Estimates for ideal, clean interfaces

| Formula | Method | Remark | Work of separation [J/m²] |
|---|---|---|---|
| I41/amd MoB(001) on P63/mmc Cd(0001) | ML-r2SCAN+rVV10 | - | 1.73 |
| CuAlO₂(011̄2) (R3̄m)/AgAlS₂(101) (I4̄2d) | ML-r2SCAN+rVV10 | - | 1.21 |
| Fd-3m NdPt2(100) on P-4m2 AlInP2(001) [zincblende (100)] | ML-r2SCAN+rVV10 | this method failed a lab check: work of separation | 2.58 |
| C2/m CuAl(11-2) on Pa-3 PdAs2(110) | ML-r2SCAN+rVV10 | - | 2.15 |
| Fm-3m ZrN(100) on P-6m2 MoC(10-10) | ML-r2SCAN+rVV10 | - | 3.3 |
| Ta₂Se(001) (P4/nmm)/WSi₂(001) (I4/mmm) | ML-r2SCAN+rVV10 | - | 1.01 |
| AuSn(101̄1) (P6₃/mmc)/Cu₂CdGeTe₄(001) (I4̄2m) | ML-r2SCAN+rVV10 | this method failed a lab check: work of separation | 0.84 |
| MoTe₂(001) (P2₁/m)/Pb(110) (Fm3̄m) | ML-r2SCAN+rVV10 | - | 0.56 |
| Rb₂HgO₂(001) (I4/mmm)/MoSe₂(0001) (P6₃/mmc) | ML-r2SCAN+rVV10 | - | 0.26 |
| Sr₂TiO₄(001) (I4/mmm)/KMgF₃(100) (Pm3̄m) | ML-r2SCAN+rVV10 | - | 1.98 |
| LaPd₃(111) (Pm3̄m)/NdSe(100) (Fm3̄m) | ML-r2SCAN+rVV10 | - | 1.67 |
| Nb₅B₆(010) (Cmmm)/KBr(100) (Fm3̄m) | ML-r2SCAN+rVV10 | this method failed a lab check: work of separation | 0.52 |
| Cu₆Sn₅(100) (C2/c)/SiO₂(100) (I4̄2d) | ML-r2SCAN+rVV10 | this method failed a lab check: work of separation | 1.77 |
| Pt₂Si₃(0001) (P6₃/mmc)/Ni₃Sn₄(201̄) (C2/m) | ML-r2SCAN+rVV10 | - | 2.37 |
| Pm-3m PdCu3(111) on I-42m V3S(110) | ML-r2SCAN+rVV10 | - | 3.1 |
| F-43m AlSb(110) on P21/m HfSe3(001) | ML-r2SCAN+rVV10 | - | 0.28 |
| HfMo₂(110) (Fd3̄m)/YB₂(101̄1) (P6/mmm) | ML-r2SCAN+rVV10 | - | 3.58 |
| CaNb₂O₄(100) (Pbcm)/SiSe₂(110) (Ibam) | ML-r2SCAN+rVV10 | - | 0.75 |
| R-3m RbSmO2(10-11) on F-43m VFeSb(110) | ML-r2SCAN+rVV10 | - | 0.91 |
| Au(001) on SiO2(100) (rutile structure) | ML-r2SCAN+rVV10 | this method failed a lab check: a work of adhesion's change between two substrates | 0.4 |
| CuAu(101) (P4/mmm)/Pd₄S(100) (P4̄2₁c) | ML-r2SCAN+rVV10 | - | 2.91 |
| W(110) (Im3̄m)/FeAl₃Si₂(110) (Pbcn) | ML-r2SCAN+rVV10 | - | 4.11 |
| ZrB₁₂(110) (Fm3̄m)/GeO₂(100) (P4₂/mnm) | ML-r2SCAN+rVV10 | this method failed a lab check: work of separation | 2.67 |
| LuMg(110) (Pm3̄m)/Sm₂O₂Te(103) (I4/mmm) | ML-r2SCAN+rVV10 | this method failed a lab check: work of separation | 1.65 |
| PtSi(101) (Pnma)/Co₂MnAl(111) (Fm3̄m) | ML-r2SCAN+rVV10 | - | 3.92 |
| HfH₂(101) (I4/mmm)/BN(0001) (P6₃/mmc) | ML-r2SCAN+rVV10 | this method failed a lab check: work of separation | 0.34 |
| Pnma Ir2Si(100) on F-43m BeS(110) | ML-r2SCAN+rVV10 | this method failed a lab check: work of separation | 1.35 |
| Sr₂Nb₅O₉(001) (P4/mmm)/Ba₂NF(101̄4) (R3̄m) | ML-r2SCAN+rVV10 | this method failed a lab check: work of separation | 2.35 |
| R-3m B6O(01-12) on I41/amd TiO2(112) | ML-r2SCAN+rVV10 | - | 2.44 |
| ErMg(110) (Pm3̄m)/Cs(110) (Im3̄m) | ML-r2SCAN+rVV10 | - | 0.57 |
| NbN(101̄0) (P6̄m2)/Li₂AgSb(100) (F4̄3m) | ML-r2SCAN+rVV10 | this method failed a lab check: work of separation | 1.53 |
| AuBr(001) (P4₂/ncm)/BaTiO₃(100) (P4mm) | ML-r2SCAN+rVV10 | - | 0.49 |